Sb2ZnMn2O8(OH)2 (space group P21/c) by ML-PBEsol+U, on the structure from r2SCAN+U, of the electrons alone, at long wavelengths => optical refractive index 2.15
LiBeP (space group P1) by ML-r2SCAN+rVV10 => energy separation ΔE to the next valence band 0.094 eV
Li2CdAl (space group Pmma) by ML-DFT-r2SCAN => absorptive part of the interband relative permittivity at 1.25 eV 12.5
Tl2HgSnS4 (space group Pmn21), (120) surface, from the bulk band edges by ML-DFT-r2SCAN => electron affinity (EA) 4.01 eV